compound, symmetry, functional, resistivity × MFP along the best axis [×10⁻¹⁶ Ω m²]
Y3Pd2Ge3, Cmcm, ML-DFT (r2SCAN), 25